Predictions of a model fitted to DFT for materials that may not exist.

| formula | theory | remark | Ec − EF at the interface [eV] |
|---|---|---|---|
| monolayer ZrS3 on Sn(101) | ML-r2SCAN+rVV10 with HSE06 band edges | this method failed a lab check | 0.1 |
| ML germanium selenide supported on cobalt disilicide (111) | ML-r2SCAN+rVV10 with HSE06 band edges | this method failed a lab check | 1.2 |
| ML WSSe (Se side down) supported on aluminum (110) | ML-r2SCAN+rVV10 with HSE06 band edges | this method failed a lab check | 0.7 |
| monolayer antimonene on Pb(111) | ML-r2SCAN+rVV10 with HSE06 band edges | this method failed a lab check | 0.6 |
| ML platinum diselenide supported on osmium (10-10) | ML-r2SCAN+rVV10 with HSE06 band edges | this method failed a lab check | 1.3 |
| ML bismuth selenide supported on iridium (100) | ML-r2SCAN+rVV10 with HSE06 band edges | this method failed a lab check | -0.5 |
| monolayer WSSe (Se side down) on Td-WTe2 | ML-r2SCAN+rVV10 with HSE06 band edges | this method failed a lab check | 1.3 |
| monolayer SnS on RuO2(110) | ML-r2SCAN+rVV10 with HSE06 band edges | this method failed a lab check | 1.2 |
| ML bismuth oxychloride supported on molybdenum (110) | ML-r2SCAN+rVV10 with HSE06 band edges | this method failed a lab check | -0.4 |
| ML gallium telluride supported on niobium nitride (100) | ML-r2SCAN+rVV10 with HSE06 band edges | this method failed a lab check | 0.3 |
| ML tin monosulfide supported on rhodium ditelluride | ML-r2SCAN+rVV10 with HSE06 band edges | this method failed a lab check | 1.5 |
| ML platinum disulfide supported on ruthenium (0001) | ML-r2SCAN+rVV10 with HSE06 band edges | this method failed a lab check | 1.3 |
| ML gallium(II) sulfide supported on thallium (0001) | ML-r2SCAN+rVV10 with HSE06 band edges | this method failed a lab check | 0.3 |
| ML indium monoselenide supported on ruthenium (10-10) | ML-r2SCAN+rVV10 with HSE06 band edges | this method failed a lab check | 1.0 |
| ML tin disulfide supported on aluminum (110) | ML-r2SCAN+rVV10 with HSE06 band edges | this method failed a lab check | 0.9 |
| monolayer WSSe (Se side down) on Au(100) | ML-r2SCAN+rVV10 with HSE06 band edges | this method failed a lab check | 1.1 |
| ML zirconium disulfide supported on ruthenium aluminide (110) | ML-r2SCAN+rVV10 with HSE06 band edges | this method failed a lab check | 0.6 |
| ML gallium telluride supported on rhenium (0001) | ML-r2SCAN+rVV10 with HSE06 band edges | this method failed a lab check | 0.6 |
| ML tin selenide supported on gallium (010) | ML-r2SCAN+rVV10 with HSE06 band edges | this method failed a lab check | 0.7 |
| monolayer BiOBr on 1T-TaSe2 | ML-r2SCAN+rVV10 with HSE06 band edges | this method failed a lab check | 0.2 |
| monolayer BiOCl on Sn(100) | ML-r2SCAN+rVV10 with HSE06 band edges | this method failed a lab check | -0.2 |
| ML hafnium diselenide supported on molybdenum disilicide (110) | ML-r2SCAN+rVV10 with HSE06 band edges | this method failed a lab check | 0.2 |
| ML zirconium triselenide supported on hafnium (0001) | ML-r2SCAN+rVV10 with HSE06 band edges | this method failed a lab check | 0.1 |
| ML zirconium disulfide supported on niobium disulfide | ML-r2SCAN+rVV10 with HSE06 band edges | this method failed a lab check | 1.1 |